Estimates, from a fitted model

For each compound: ML-estimated lattice constant a [Angstrom]; ML-estimated thermal conductivity [W m⁻¹ K⁻¹]; ML-estimated average volume per atom [Å³]
Im-3m Nb$_{0.27}$Mo$_{0.73}$ | 3.923 129 16.07
Fd-3m B$_{2}$HgS$_{4}$ | 9.53 2.37 17.87
I4/mmm Br$_{4}$Cl$_{2}$Cs$_{2}$Pd | 9.07 0.59 32.4
P6/mmm LaSn$_{6}$V$_{6}$ | 5.687 3.09 19.07
P63/mmc Ta0.3V0.05S2Pb0.7 | 7.48 0.85 24.0
P6/mmm BGdPd$_{4}$ | 4.791 20.1 15.22
Im-3m W$_{0.686}$Nb$_{0.294}$Ni$_{0.01}$Fe$_{0.01}$ | 5.200 47.3 16.40
Ia-3d Al$_{2}$Mg$_{3}$O$_{12}$Zr$_{3}$ | 10.86 5.1 10.89
I4/mmm Mg2Co(OF)2 | 4.576 6.1 10.50
Fm-3m Pr0.75Gd0.25Se1.01O0.015 | 6.95 9.9 25.8
Fm-3m Mn2VGe | 5.543 12.9 12.88
P6$_{3}$/mmc WO$_{0.32}$Se$_{1.68}$ | 3.315 17.6 19.33
R-3m Cs2LiTlF6 | 6.46 1.06 17.44
P63/mmc DyMg2Ni9 | 5.150 21.1 13.33
P4/nmm Li$_{0.0495}$Mn$_{0.9405}$Cu$_{1.02}$As$_{0.99}$ | 3.799 3.87 15.17
Fm-3m MnPdPAu | 5.692 11.0 15.35
Im-3 CaRe$_{4}$Se$_{12}$Zn$_{3}$ | 10.38 1.59 22.2
P-62m OTaZr | 5.915 16.7 14.51
P2$_{1}$3 Rh$_{0.1}$Ru$_{0.9}$Si | 5.692 9.6 13.08
Fm-3m Ge0.345Sn0.593Mn0.062Te0.92S0.08 | 7.79 0.74 29.3
neodymium aluminum garnet (Al$_{5}$Nd$_{3}$O$_{12}$) | 11.94 8.9 11.33
P-3m1 MnO$_{9}$Sr$_{3}$Ta$_{2}$ | 5.558 2.14 13.18
P6$_{3}$/mmc Ag$_{3}$Ge$_{7}$ | 7.45 14.9 19.61
P4/nmm CoKSb | 4.376 4.55 28.3
R-3 Li3PS3O12 | 9.36 1.75 12.43
P4/mbm GeMg$_{2}$Rh$_{5}$Si$_{2}$ | 8.03 26.1 13.94
P-3m1 Co0.06Cu2.94F3H6O6Sc | 7.24 2.24 9.51
I4/mmm Ag$_{2}$CeSn$_{2}$ | 4.510 13.8 23.7
P6$_{3}$mc LiMo$_{2}$O$_{8}$Rb$_{3}$ | 6.61 1.40 18.56
P42/mnm Pd0.3Zn0.7F2 | 5.050 3.67 12.19
P4/nmm CuFS$_{2}$Sb | 4.749 1.09 18.50
R-3 CsF$_{6}$Si | 8.43 1.77 16.62